Machine-learning estimates, not calculations

Q: What does surrogate r2SCAN+rVV10 give for Fm-3m Cu(111) on P63/mmc AgCoO2(0001) (remark: this method failed a lab check: work of separation)?
A: The work of separation is 2.42 J/m².

Q: What does surrogate r2SCAN+rVV10 give for LiTa₃O₈(010) [C2/c] with a Ru(101̄0) [P6₃/mmc] overlayer (remark: this method failed a lab check: work of separation)?
A: The work of separation is 1.8 J/m².

Q: What does surrogate r2SCAN+rVV10 give for Au(100) [Fm3̄m] with a NdMg₂(111) [Fd3̄m] overlayer?
A: The work of separation is 2.97 J/m².

Task: estimate the surrogate r2SCAN+rVV10 result for Sr₃SiO(100) [Pnma] with a Na(110) [Im3̄m] overlayer (remark: this method failed a lab check: work of separation).
Answer: work of separation 0.44 J/m²